compound  symmetry  method  elastic constant C13 [GPa]
RhZn3As3  P21/m  ML-r2SCAN+rVV10  56
SnMgY  I4/mmm, No. 139  ML-r²SCAN  24
PdCuAl3  I4mm  ML-r²SCAN  103
MnGe4Al  F222  ML-r²SCAN  34
BiZnHg2Sb  Cmc21, No. 36  ML-r2SCAN+rVV10  31
ZrSr2Te4  Pbam, No. 55  ML-r2SCAN+rVV10  27
InZn4AsSe4  R3m, No. 160  ML-r2SCAN+rVV10  36
SnCoMn2  Imm2, No. 44  ML-r²SCAN  67
CoLa2CaO6  R-3, No. 148  ML-r2SCAN+U  98
Zn3BaFr2F12  P4/mmm, No. 123  ML-r²SCAN  43
FeNa2Br4  Pnma, No. 62  ML-r2SCAN+U  12
In2ZnRh2  Immm, No. 71  ML-r²SCAN  97
Pb3RhSc4  P21/m, No. 11  ML-r²SCAN  48
C10H16Br6In2P2  Pm, No. 6  ML-r2SCAN+rVV10  5
AuPdTi2  P4/mmm, No. 123  ML-r²SCAN  124
Mg3Ni4F14  P-62m, No. 189  ML-r²SCAN  70
SnIr5S  P4/mmm, No. 123  ML-r²SCAN  179
Ge2TeS  R-3m, No. 166  ML-r2SCAN+rVV10  35
Sr4SeS3  R-3m, No. 166  ML-r2SCAN+rVV10  33
Ag3La2Ba  P4/mmm, No. 123  ML-r²SCAN  32
Pt4CoZr5  P4/mmm, No. 123  ML-r²SCAN  140
Ta4TiV2Si9Mo8  P-42m, No. 111  ML-r²SCAN  142
BaMg2V2O8  P-3  ML-r²SCAN  46
Ga2VNb3O13  Cm, No. 8  ML-r²SCAN  117